| crystal | symmetry | case | theory | remark | E(-1/0) - E_VBM [eV] |
|---|---|---|---|---|---|
| Cu₂GaBS₄ | I-4 | sulfur-site carbon | ML-DFT-HSE06 | further charges may be stable | 0.7 |
| RbYS₂ | R-3m | sulfur-site carbon | ML-DFT-HSE06 | further charges may be stable | 1.9 |